CsF (100) on top of HgCdTe2 (100) [zincblende (110)] was studied in ML-r²SCAN+rVV10 with HSE06 band edges, where its valence offset (film less substrate) equals -3.36 eV.

Within an ML model of the study of a defect (r²SCAN, against HSE06's band edges), interstitial H in ZnS (P6_3mc) (remark: further charges may be stable) is found to have a defect's formation energy in mid-gap, under the growth that favours it of 2.19 eV.

GaInGe2Sb6 (R32) (temperature: 300) was studied in ML-r²SCAN+rVV10, where its mean lattice thermal conductivity with one isotope of each element at 300 K by the Boltzmann equation in r2SCAN equals 2.27 W/(m K).

Within ML-DFT-r2SCAN, Y6ZrHfN8 (Fm-3m) is found to have an estimated band gap of 0.00 eV.